README: all listed values are machine-learned estimates of what the stated method would give and should not be cited as calculations or measurements. Some random noise has been added.

If surrogate r²SCAN is used for a single C atom replacing Si at the Ti2Ga3 (relaxed from COD 1522704)/Si(001) interface (remark: an idealized interface), the resulting solute segregation energy (energy with the dopant at its preferred interface site less that with it in the semiconductor) is -0.9 eV.
Evaluating the interface segregation energy (lowest-energy interface site minus semiconductor bulk site) for N occupying one Si site at the interface that Si(001) forms with Sc (remark: an idealized interface) with surrogate r²SCAN gives about -3.78 eV.
[surrogate r²SCAN] The segregation energy (best interface site versus semiconductor bulk, negative values favour pile-up) for the LaSn3 (relaxed from COD 5910073)/Si(001) heterointerface hosting an extra vanadium atom between lattice sites (remark: an idealized interface) is about -1.05 eV.
Within surrogate r²SCAN, the segregation energy (final minus initial energy as the dopant leaves the semiconductor interior for the best interface site) for Al on a host lattice site where PdSi meets Ge(111) (remark: an idealized interface) comes to about -0.7 eV.
Within surrogate r²SCAN, the interface segregation energy (lowest-energy interface site minus semiconductor bulk site) for the Sn_Si substitutional defect at the PtSn4 (relaxed from COD 1522862)/SiGe(110) interface (remark: an idealized interface) comes to -0.86 eV.
Property: segregation energy; system: interstitial Cr at the interface of SiGe(001) with an overlayer of amorphous Ti0.8B0.2O1.63N0.18 (remark: an idealized interface; a learned potential made the glass); surrogate r²SCAN value: -0.4 eV.
Within the surrogate r²SCAN approximation, the segregation energy per dopant atom for the Be_Si substitutional defect at the boundary between Si(110) and a film of Mg (hcp) (remark: an idealized interface) takes the value -1.57 eV.
This section concerns Cl at an interstitial site at the interface of Ta2B (relaxed from COD 1511330) on Si(111) (remark: an idealized interface), whose interface segregation energy (referenced to the dopant inside the semiconductor, negative if the best interface site attracts it) in surrogate r²SCAN is -3.04 eV.
